Estimated by a model fitted to DFT

Calculations on Li(110) [Im-3m] deposited on Fe$_{3}$Al$_{2}$Si$_{4}$(021) [Cmcm] with estimated r2SCAN+rVV10 yield a work of separation of 2.3 J/m².

With estimated r2SCAN+rVV10, we obtain for P63/mmc Ti(0001) on I4/mmm MoSi2(110) a work of separation of 4.7 J/m².

With estimated r2SCAN+rVV10, we obtain for Ti$_{2}$O(0001) [P-3m1] deposited on ThTe(110) [Pm-3m] a work of separation of 2.6 J/m².

Calculations on I-4 Zr3Te(110) on Cmcm CrB(010) with estimated r2SCAN+rVV10 yield a work of separation of 4.8 J/m².

With estimated r2SCAN+rVV10, we obtain for SrSn$_{2}$As$_{2}$(0001) [R-3m] deposited on MoTe$_{2}$(001) [P2$_{1}$/m] a work of separation of 0.3 J/m².

With estimated r2SCAN+rVV10, we obtain for Sr$_{3}$P$_{2}$O$_{8}$(01-15) [R-3m] deposited on AlGaN$_{2}$(010) [Pmc2$_{1}$] [wurtzite (10-10)] a work of separation of 1.1 J/m².

Calculations on MoO$_{2}$(101) [P4$_{2}$/mnm] deposited on LaCuOSe(100) [P4/nmm] with estimated r2SCAN+rVV10 (remark: this method failed a lab check: work of separation) yield a work of separation of 1.5 J/m².

With estimated r2SCAN+rVV10, we obtain for PdCu$_{3}$(110) [Pm-3m] deposited on Ti(10-11) [P6$_{3}$/mmc] a work of separation of 4.5 J/m².

With estimated r2SCAN+rVV10, we obtain for YPt$_{2}$(100) [Fd-3m] deposited on Ir(100) [Fm-3m] a work of separation of 4.5 J/m².

With estimated r2SCAN+rVV10, we obtain for Pmmn RuB2(110) on P-3m1 SrZn2As2(10-11) (remark: this method failed a lab check: work of separation) a work of separation of 1.3 J/m².

Calculations on Sr$_{2}$NI(10-14) [R-3m] deposited on BaBiO$_{3}$(111) [C2/m] with estimated r2SCAN+rVV10 yield a work of separation of 1.2 J/m².

Calculations on LaNi$_{2}$(110) [Fd-3m] deposited on Sc$_{2}$Te$_{3}$(001) [Fddd] with estimated r2SCAN+rVV10 (remark: this method failed a lab check: work of separation) yield a work of separation of 1.7 J/m².

Calculations on ZrTe(10-11) [P-6m2] deposited on Mo$_{2}$C(111) [Pbcn] with estimated r2SCAN+rVV10 yield a work of separation of 3.3 J/m².

With estimated r2SCAN+rVV10, we obtain for Cu(100) [Fm-3m] deposited on ScNbO$_{4}$(110) [P2/c] (remark: this method failed a lab check: work of separation) a work of separation of 0.9 J/m².

With estimated r2SCAN+rVV10, we obtain for Pt$_{2}$Si(101) [I4/mmm] deposited on TbAs(100) [Fm-3m] a work of separation of 1.7 J/m².

Calculations on Mo$_{5}$Si$_{3}$(100) [I4/mcm] deposited on NbSi$_{2}$(10-10) [P6$_{2}$22] with estimated r2SCAN+rVV10 yield a work of separation of 4.3 J/m².